Machine-learning estimates, not calculations

Task: estimate the ML-HSE06 result for substitutional Si on the O site immediately neighbouring the Cu-on-In substitution in bixbyite In2O3.
Answer: binding energy (positive if they attract) (Cu_In(-1) + Si_O(+6) → Cu_In–Si_O(+5)) 4.35 eV

Q: What does ML-predicted HSE06 give for a nearest-neighbor pair of interstitial O and an extra, interstitial Cu atom in monoclinic HfO2?
A: The complex binding energy with E_F at the host's own trapped hole's level is -1.27 eV.

Q: What does estimated HSE06 give for Al on the Zr site next to Sn replacing a Zr atom in monoclinic ZrO2?
A: The pair binding energy (Al_Zr(-1) + Sn_Zr(0) → Al_Zr–Sn_Zr(-1)) is 0.16 eV.

Q: What does ML-estimated HSE06 give for substitutional Al on the Zn sublattice next to Hf on the In site in crystalline InGaZnO4, with Ga and Zn ordered in rows?
A: The binding energy when E_F lies at the valence band's top is -0.19 eV.

Task: estimate the surrogate HSE06 result for a single Ga interstitial paired with an interstitial F atom at nearest-neighbour distance in wurtzite GaN.
Answer: fixed-charge binding energy for F_i(-1) + Ga_i(+1) → F_i–Ga_i(0) 1.11 eV

Q: What does ML-estimated HSE06 give for Fe on B's site next to Na on B's site in BN in F-43m?
A: The binding energy (positive if they attract) (Fermi level at the valence band's top) is 1.06 eV.

Task: estimate the surrogate HSE06 result for the Re_Hf-Cu_i pair in HfZrO4 in Pc (an ordered alloy).
Answer: binding energy (attraction positive) for Re_Hf(-2) + Cu_i(+1) → Re_Hf–Cu_i(-1) 1.12 eV

Task: estimate the surrogate HSE06 result for Mo on Sc's site next to a vacancy of Sc in bixbyite Sc2O3.
Answer: binding energy (positive if they attract) (between neutral defects) 6.13 eV

Task: estimate the ML-HSE06 result for substitutional Ag on the Si site directly beside Ag on the Si sublattice in silicon.
Answer: binding energy evaluated at the conduction band's bottom 1.51 eV

Task: estimate the ML-predicted HSE06 result for a vacant Al site paired with P on the O sublattice at nearest-neighbour distance in α-Al2O3.
Answer: pair binding energy at total charge +6 7.08 eV

Q: What does ML-predicted HSE06 give for the Au_Ge-O_i complex in germanium?
A: The charge-neutral pair binding energy is 0.45 eV.

Q: What does surrogate HSE06 give for C occupying one P site and the P monovacancy side by side in zinc-blende GaP?
A: The binding energy of the +2 complex is 1.11 eV.

Q: What does ML-predicted HSE06 give for a complex of substitutional La on the Hf site and the Hf monovacancy at nearest-neighbour separation in hafnon, HfSiO4?
A: The binding energy of the complex formed via La_Hf(-1) + v_Hf(-4) → La_Hf–v_Hf(-5) is -0.94 eV.

Q: What does surrogate HSE06 give for the first-neighbour pair formed by the P_Ga substitutional defect and Zn on the Ga sublattice in zinc-blende GaAs in F-43m?
A: The binding energy (positive if they attract) (Fermi level at the conduction band's bottom) is 0.12 eV.

Q: What does estimated HSE06 give for the nearest-neighbour configuration of substitutional S on the O site and Ga substituting for Be in wurtzite BeO?
A: The binding energy (Fermi level at the conduction band's bottom) is 0.44 eV.

Task: estimate the ML-predicted HSE06 result for a complex of a P_Ga substitution and Si substituting for Sb in zinc-blende GaSb.
Answer: energy released by the reaction P_Ga(+2) + Si_Sb(-1) → P_Ga–Si_Sb(+1) 0.62 eV

Task: estimate the ML-estimated HSE06 result for Hf at a Mo site paired with Si substituting for S in molybdenite (MoS2) in P63/mmc.
Answer: binding energy for all-neutral constituents 0.58 eV

Q: What does ML-predicted HSE06 give for a single K interstitial with the Nb_Si substitutional defect as its nearest neighbour in β-Si3N4?
A: The energy released by the reaction Nb_Si(-1) + K_i(-1) → Nb_Si–K_i(-2) is 1.39 eV.

Q: What does ML-HSE06 give for Ag on Si's site next to Mg on Si's site in 4H-SiC?
A: The neutral binding energy is 0.4 eV.

Task: estimate the ML-estimated HSE06 result for a missing O atom beside a C atom occupying an O site in bixbyite Y2O3.
Answer: association energy for C_O(+4) + v_O(+2) → C_O–v_O(+6) -1.4 eV

Q: What does ML-HSE06 give for the first-neighbour pair formed by Fe at an interstitial site and one Ga atom in place of a host Al atom in wurtzite AlN?
A: The binding energy of the pair in charge state +1 is 0.05 eV.

Q: What does surrogate HSE06 give for Nb on Ga's site next to Re on Ga's site in beta-Ga2O3 in C2/m?
A: The pair binding energy at total charge +4 is -1.28 eV.

Task: estimate the ML-estimated HSE06 result for a nearest-neighbor pair of an O vacancy and Re substituting for Al in rhombohedral LaAlO3.
Answer: binding energy for all-neutral constituents 1.1 eV

Task: estimate the surrogate HSE06 result for substitutional Mg on the Si sublattice paired with a Se_O substitution in α-quartz SiO2 in P3221.
Answer: charge-neutral pair binding energy 4.14 eV